Machine-learning estimates, not calculations

## wurtzite AlN (P63mc), Ga on Al's site next to interstitial K
estimated DFT-HSE06 results
E_bind (energy released on pairing) for E_F at the VBM: 0.1 eV

## wurtzite BeO, boron–carbon complex (B_Be–C_i)
ML-predicted DFT-HSE06 results
E_bind (energy released on pairing) for (B_Be–C_i)[-1] formed from B_Be[+1] + C_i[-2]: 3.62 eV